{"compound": "amorphous As59Sr22Y19 oxynitride with 34% N", "method": "ML-r²SCAN", "remark": "a learned potential made the glass", "static dielectric constant": 13.6}
{"compound": "Ga2P2Se6", "space_group": "R-3", "method": "ML-r²SCAN and r²SCAN+rVV10", "εs": 17.6}